# Learned estimates of DFT results for real and hypothetical materials (not calculations)

When Si2GeTe3AsS (No. 2) is calculated with ML-r²SCAN and r²SCAN+rVV10, the ε(0) is 10.
We ran ML-r²SCAN on PbSc2S4 (No. 62) and found that its ε(0) is 53.
When Ni2TeO5 (C2/c) is calculated with ML-r²SCAN, the ε(0) is 11.
We ran ML-r²SCANh on LuBO3 (No. 167) and found that its ε(0) is 11.
We ran ML-r²SCAN on Na4TiO4 (No. 2) and found that its ε(0) is 6.3.
When BeNiPtO4 (No. 74) is calculated with ML-r²SCAN+U and HSE06, the ε(0) is 9.
We ran ML-r²SCAN on CaY2O4 (Fd-3m) and found that its ε(0) is 13.
When MnFeSiO4 (No. 62) is calculated with ML-r²SCAN+U, with HSE06's ε∞, the ε(0) is 10.
When NiB4O7 (No. 10) is calculated with ML-PBEsol+U, the ε(0) is 8.
When RbNaTi4O9 (No. 166) is calculated with ML-HSE, the ε(0) is 26.
When CsNaAlRhS4 (C2/m) is calculated with ML-r²SCAN, the ε(0) is 10.
We ran ML-r²SCAN+U on Al2Si2O7 (P-1) and found that its ε(0) is 7.